AlNi$_{2}$Ca (Pmmn) by ML-r²SCAN → bulk modulus B 64 GPa
MgAlPS (R3m) by ML-r²SCAN → electronic contribution to the dielectric constant from r2SCAN 5.33